Estimates, from a fitted model

# ML-estimated energy gap [eV]; ML-estimated melting point [K]
Cs₀.₂Tl₀.₈GeBr₃, 2.70 520
Cs₂AgNd₀.₅₃Sb₀.₄₇Br₆ (#225), 2.43 860
Ag1.001Sr0.998Pr0.001PO4, 4.22 1400
RbCe₀.₅Ga₀.₅Te₂, 1.50 1100
I4/mmm BaCa2Sb2, 1.72 1700
Gd₃Mg₈Al₃Bi₄Se₂₃, 1.59 1200
Fe₂Nd₄O₉ (#14), 2.46 2100
PtP₁.₄O₀.₆ (#205), 0.98 1400
LaInS₃, 1.60 1500
SmHCl₄, 6.24 660
CuAl₀.₃Ga₀.₇Te₂, 1.46 1100
Ba₄In₅CuSe₁₁.₇₆S₀.₂₄, 1.74 1200
BaTe₀.₃O₂.₇H₄, 3.92 770
CaTiAgF₇, 3.80 850
Hg₃LaAsO₃, 1.80 1100
CdDyRb₇Se₆Te₆, 1.22 930